| compound | symmetry | theory | effective mass of a hole (m*$_{h}$) [m_0] |
|---|---|---|---|
| NaErO$_{2}$ | C2/c | ML-r2SCAN | 3.08 |
| Mg6MnS8 | Fm-3m | ML-r2SCAN | 1.26 |
| Cs$_{2}$InGaTe$_{4}$ | I$\bar{4}$2m | ML-r2SCAN+rVV10 | 0.90 |
| SrMnIn$_{2}$I$_{6}$ | P2$_{1}$ | ML-r2SCAN+rVV10 | 1.49 |
| Rb$_{3}$NbO$_{4}$ | Cmmm | ML-r2SCAN | 4.6 |
| Rb$_{2}$HfBr$_{6}$ | P$\bar{1}$ | ML-r2SCAN+rVV10 | 2.31 |
| CuGaSiSe4 | I-4 | ML-r2SCAN | 1.12 |
| La$_{3}$Gd$_{3}$Be$_{2}$SiO$_{13}$ | P1 | ML-r2SCAN | 5.7 |